Machine-learning estimates, not calculations

4H-SiC [P63mc], Ga on Si's site next to O on Si's site | ML-predicted hybrid DFT (HSE06) | binding energy (positive if they attract) (Fermi level at the valence band's top) 0.95 eV
cubic In₂O₃, complex of an Al dopant on an In site and a C interstitial | ML-estimated hybrid DFT (HSE06) | binding energy (positive if they attract) (between neutral defects) 0.72 eV
ZnO, complex of a N interstitial and a N interstitial | surrogate hybrid DFT (HSE06) | binding energy (positive if they attract) (N_i(+1) + N_i(+1) → N_i–N_i(+2)) 1.7 eV
β-Ga2O3 [C2/m], Mo on Ga's site next to a vacancy of O | surrogate hybrid DFT (HSE06) | binding energy (positive if they attract) (Fermi level at the host's own trapped hole's level) -1.85 eV
monoclinic HfO₂, complex of a Nb dopant on a Hf site and a Ti dopant on a Hf site | ML-hybrid DFT (HSE06) | binding energy (positive if they attract) (Nb_Hf(0) + Ti_Hf(-1) → Nb_Hf–Ti_Hf(-1)) 0.09 eV
monoclinic ZrO2 [P21/c], interstitial Cu next to interstitial Cu | ML-hybrid DFT (HSE06) | binding energy (positive if they attract) (Cu_i(-1) + Cu_i(+1) → Cu_i–Cu_i(0)) 0.96 eV
GaAs, complex of a Fe dopant on a Ga site and an O interstitial | surrogate hybrid DFT (HSE06) | binding energy (positive if they attract) (Fe_Ga(0) + O_i(0) → Fe_Ga–O_i(0)) 0.18 eV
low quartz (SiO₂), complex of a F interstitial and a vanadium interstitial | ML-hybrid DFT (HSE06) | binding energy (positive if they attract) (between neutral defects) 5.13 eV
rutile SnO₂ [P4₂/mnm], complex of an In dopant on a Sn site and a Cu interstitial | ML-predicted hybrid DFT (HSE06) | binding energy (positive if they attract) (In_Sn(0) + Cu_i(+2) → In_Sn–Cu_i(+2)) 1.18 eV
Ge, complex of a substitutional Si dopant and a Mn interstitial | ML-predicted hybrid DFT (HSE06) | binding energy (positive if they attract) (Si_Ge(0) + Mn_i(0) → Si_Ge–Mn_i(0)) 0.13 eV
HfZrO₄ [Pc], complex of a vacancy on the O sublattice and a Fe interstitial, an ordered alloy | ML-estimated hybrid DFT (HSE06) | binding energy (positive if they attract) (Fermi level at the conduction band's bottom) 1.01 eV
theta-Al₂O₃, complex of a Se dopant on an O site and a Li interstitial | estimated hybrid DFT (HSE06) | binding energy (positive if they attract) (between neutral defects) 0.32 eV